Estimates, from a fitted model

Columns: ML-estimated bulk modulus [GPa]; ML-estimated enthalpy of formation [eV/atom]; ML-estimated volume per atom [Å³]; ML-estimated elastic modulus [gigapascals]; ML-estimated heat conductivity [W/(cm K)]
GdNi₀.₆₁₂Pt₀.₁₀₈Bi₁.₉₁ | 74, -0.64, 25.1, 76, 0.085
Ba₅Sm₂Ti₂Al₂O₁₅ | 127, -3.5, 14.13, 192, 0.0190
Rb4(PSe5)3 | 13.2, -0.58, 30.9, 17.8, 0.0071
Sm₂Ge₂O₇ | 139, -2.9, 13.20, 154, 0.0256
Tm₂Si₂SeN₄ | 134, -1.7, 14.05, 196, 0.054
NbAs₀.₈₆P₀.₁₄ | 179, -0.77, 17.16, 243, 0.085
Ta0.84W0.16 | 209, -0.03, 17.71, 220, 0.435
Au₀.₂₆₇In₀.₆₂₃Mn₂ | 89, -0.04, 15.97, 123, 0.099
Sr₄SMoO₈ | 75, -2.8, 15.53, 94, 0.0130
BaYbSi₄N₇ | 177, -1.5, 11.81, 284, 0.091
YP₃Sn | 65, -0.72, 21.9, 98, 0.0310
Sr₃BeS₃Se | 54, -2.1, 24.2, 78, 0.0210
Fe2AgAs2 | 90, -0.09, 15.52, 108, 0.0380
Gd₂AlC₄ | 121, -0.28, 13.83, 162, 0.072
Er4InNi2Sn4 | 83, -0.72, 22.3, 110, 0.100
HfO₀.₀₄C₀.₉₆ | 247, -1.1, 12.60, 452, 0.351
PrZn2O4 | 141, -2.5, 12.76, 140, 0.0295
cubic Sr(LaSb₃)₄ (Im3̄) | 49.8, -0.8, 30.3, 71, 0.0490
Ba₂Mo₃P₇C₃Cl₄ | 37.9, -0.75, 21.2, 56, 0.0222
Be₁₂FeAg | 131, -0.06, 8.89, 242, 0.292
NbCoAs | 188, -0.58, 13.89, 240, 0.066
cubic Cd₂Si (Fm3̄m) | 63, 0.03, 21.9, 82, 0.105
orthorhombic TiIO (Pmmn) | 34.4, -2.2, 21.5, 60, 0.0294
cubic BaBe₂H₆ (Fm3̄m) | 35.9, -0.33, 11.05, 64, 0.0492
Ga₀.₈Co₂B₀.₂ | 188, -0.21, 11.33, 184, 0.157
InGa₁₂ | 59, -0.04, 19.46, 66, 0.402
V₁.₃Fe₀.₇O₃ | 154, -2.3, 10.74, 136, 0.0433
TeBr₂ | 13.2, -0.32, 33.8, 19.0, 0.0097
CaFeSbF | 65, -1.8, 18.57, 77, 0.0251
NaAs | 26.3, -0.40, 24.3, 33.7, 0.0138
Fe₀.₈Rh₁.₂ | 204, -0.10, 13.42, 235, 0.393
SrCa₂O₄ | 98, -2.9, 14.54, 134, 0.0313